Every entry in this file is a machine-learned estimate of what the listed functional would return, not a calculated or measured result. Some random noise has been added.

In the case of TiB₂ (AlB2 type) on Si(111) with interstitial iron at the interface (remark: an idealized interface), the segregation energy (best interface site versus semiconductor bulk, negative values favour pile-up) from ML-DFT-r2SCAN is about -2.61 eV.
[ML-r2SCAN+rVV10] The relaxed work of separation (cost per unit area of detaching the film, with the impurity on the more favourable face) for the Pb(001)-on-calcium hexaboride-structured LaB₆(111) interface carrying sulfur impurities at 1.3e15 cm⁻² (remark: this method has passed no lab check, and failed one on pairs that react) is about 0.91 J/m2.
In ML-DFT-r2SCAN, the relaxed film-substrate work of separation associated with the Cr(110)-on-orthorhombic perovskite-structured LaScO₃(100) interface carrying 1/4 ML of sulfur (remark: not checked against measurements) is about 0.67 J/m2.
Estimated relaxed film-substrate work of separation for Ta(110) on HfO₂(001) (baddeleyite type) with chlorine at 8.8 atoms per nm² trapped beneath the film (remark: this method failed a lab check: a work of adhesion's change between two substrates) (ML-r2SCAN+rVV10): 0.5 J/m2.
At the ML-DFT-HSE06 level, the pair binding energy (neutral defects, isolated defects minus complex) for Li$_\text{In}$–P$_\text{O}$ in InGaZnO$_4$ (P2/m, an ordered alloy) is 2.61 eV.
Question: For W on Al's site next to interstitial H in theta-Al2O3 (C2/m), what is the association energy (isolated defects minus complex) for neutral pair from neutral constituents in ML-DFT-HSE06? Answer: 1.5 eV.
The ML-DFT-r2SCAN number for the relaxed work of separation of Nb(110) in contact with orthorhombic perovskite-structured LaScO₃(010) across an interface containing boron impurities at 4.6e14 cm⁻² (remark: not checked against measurements) is 2.02 J/m2.
Result for a film of Rh(111) on MnP-structured PtSi(011) with 12.2 atoms/nm² of hydrogen at the interface (remark: not checked against measurements), ML-DFT-r2SCAN level, interfacial work of separation (both surfaces relaxed, impurity retained by the one that binds it more strongly): about 1.57 J/m2.
Result for the Rh(111)/delafossite-structured PtCoO₂(011̄2) interface with 7.2e14 atoms/cm² of nitrogen (remark: this method has passed no lab check, and failed one on pairs that react), ML-r2SCAN+rVV10 level, relaxed work of separation (cost per unit area of detaching the film, with the impurity on the more favourable face): about 1.4 J/m2.
The entry for the first-neighbour pair formed by an adsorbed platinum atom and substitutional beryllium on the Te site in single-layer MoTe₂ records the ML-DFT-HSE06 pair stabilization energy (energy saved by combining two neutral defects into a neutral complex) as 2.2 eV.
Applied to a pair made of the Cu interstitial and the Na interstitial in wurtzite gallium nitride (P63mc), ML-DFT-HSE06 gives the binding energy for neutral defects (energy released on pairing) as 1.3 eV.
The table lists the ML-DFT-r2SCAN interfacial dopant segregation energy for the Zn (hcp)/SiGe(110) heterointerface hosting an interstitial palladium atom (remark: an idealized interface) as -2.08 eV.
The binding energy (positive if they attract) (between neutral defects) for Fe on the Si site next to the Ni interstitial in 4H-carborundum, according to ML-DFT-HSE06, is 3.17 eV.
For the binding energy (positive if they attract) (between neutral defects) of the molybdenum-boron pair (Mo_{In}–B_{i}) in bixbyite diindium trioxide (Ia-3), ML-DFT-HSE06 yields -0.88 eV.
The E_b (neutral defects, isolated defects minus complex) for a gold interstitial adjacent to an arsenic-on-sulfur substitution in tungstenite (tungsten disulphide) (P63/mmc), according to ML-DFT-HSE06, is 1.1 eV.
The short answer is that the ML-DFT-r2SCAN dopant segregation energy (positive if the dopant prefers the semiconductor interior to every interface site) for tin occupying one Ge site at the Ge(111) face beneath a layer of Hf₅Ge₃ (remark: an idealized interface) is 0.06 eV.
Checked the ML-DFT-r2SCAN bulk-to-interface segregation energy for a single carbon interstitial sitting between the Mg (hcp) film and the Si(100) surface (remark: an idealized interface) and got -2.4 eV.
Result for H on Ge's site next to interstitial Mo in diamond-cubic Ge (Fd-3m), ML-DFT-HSE06 level, pair binding energy (neutral defects, positive = bound): 2.2 eV.
